Machine-learning estimates for materials that may not exist (not first-principles results)

crystal & space group & case & method & energy to exchange two nearby atoms [eV] \\
\hline
GaAl2P3 & Cc & Al and Ga on each other's sites, charge: 0 & ML-r2SCAN meta-GGA & 0.00 \\
V5Si3Sr & P63/mcm, hexagonal & interchange of one Sr atom and one Si atom, charge: 0 & ML-r2SCAN meta-GGA & 5.13 \\
ordered Ba0.75Sr0.25 & P2/m, monoclinic & interchange of one Sr atom and one Ba atom, charge: 0 & ML-r2SCAN meta-GGA & -0.11 \\
Ag8Cd & I4/mmm & Ag and Cd on each other's sites, charge: 0 & ML-r2SCAN meta-GGA & 0.01 \\